Surrogate-model predictions for known or invented materials

| Formula | Method | Remark | Estimated E_g (Tauc) [eV] |
|---|---|---|---|
| melt-quenched amorphous Se67Si25Te8 | ML-r²SCAN with HSE06's shift | a learned potential made the glass; this method failed a lab check | 1.8 |